ML estimates

We ran ML-r2SCAN+rVV10 with HSE06 band edges on C2/c ZrMo₂O₈(001) contacted by Im-3m Mo(100), coincidence cell 2 (remark: this method failed a lab check) and found that its Schottky barrier height for electrons is 0.49 eV.
When an I-42d AgGaTe₂(110)/P2/c ScNbO₄(010) junction is calculated with ML-r2SCAN+rVV10 (remark: this method failed a lab check), the ideal work of separation is 0.38 J/m2.